Surrogate-model predictions

Ir(110) [Fm-3m] on top of Pd(111) [Fm-3m] / surrogate r2SCAN+rVV10 / interfacial work of separation: 4.44 J m-2
Im-3m W(100) on I4/mmm NbGa3(001) / surrogate r2SCAN+rVV10 / interfacial work of separation: 4.7 J m-2
Pt(001) on TaN(001) (rock salt structure) / surrogate r2SCAN+rVV10 (remark: this method has passed no lab check, and failed one on pairs that react) / interfacial work of separation: 4.51 J m-2
B2O3(01-11) [P3121] on top of NbBO4(110) [I41/amd] / surrogate r2SCAN+rVV10 / interfacial work of separation: 0.39 J m-2